Machine-learning estimates, not calculations

| Compound | Symmetry | System | Theory | Remark | Result |
|---|---|---|---|---|---|
| hexagonal silicon carbide | P63mc | C-vacancy-assisted migration of C-site Bi, 4H, q = -2 | surrogate DFT-r2SCAN | - | migration barrier 4.51 eV |
| BeO | P63mc | Au migration by the interstitial mechanism, wurtzite, charge -1 | ML-predicted DFT-HSE06 | - | migration barrier 0.88 eV |
| gold | - | Au-vacancy-assisted migration of Au-site Cr | ML-predicted DFT-r2SCAN | - | migration barrier 0.76 eV |
| zinc telluride | - | Zn-vacancy-assisted migration of Zn-site Fe, q = -2 | ML-predicted DFT-r2SCAN | - | migration barrier 1.35 eV |
| 2H-WS2 | P63/mmc | Hf on W's site next to Lu on W's site | ML-estimated DFT-HSE06 | shallow levels aren't counted | (−/2−) CTL above the VBM 0.72 eV |
| silicon | - | pair made of vanadium at an interstitial site and substitutional In | surrogate DFT-HSE06 | - | association energy (In_Si′ + vanadium_i^•• ⇌ (In_Si-vanadium_i)^•, > 0 is attractive) 1.12 eV |
| C | Fd-3m | interstitial Cl next to interstitial O | surrogate DFT-HSE06 | - | association energy (neutral pair from neutral constituents, > 0 is attractive) 2.21 eV |
| CaF2 | Fm-3m | S on F's site next to Si on F's site | ML-predicted DFT-HSE06 | shallow levels aren't counted | (0/−) CTL above the VBM 5.92 eV |
| tetragonal zirconium silicate | I41/amd | Pt_i migration, zircon-type, q = +1 | estimated DFT-HSE06 | - | migration barrier 0.82 eV |
| hexagonal boron nitride | - | pair made of a Sr dopant on a B site and a F dopant on a N site | ML-DFT-HSE06 | - | association energy (neutral pair from neutral constituents, > 0 is attractive) 5.49 eV |
| corundum (alumina) | - | pair made of Cl at an interstitial site and an As dopant on an O site | estimated DFT-HSE06 | shallow levels aren't counted | (−/2−) CTL above the VBM 5.11 eV |
| tetragonal titanium dioxide | P42/mnm | Y_i migration, rutile, q = +3 | ML-predicted DFT-HSE06 | - | migration barrier 1.43 eV |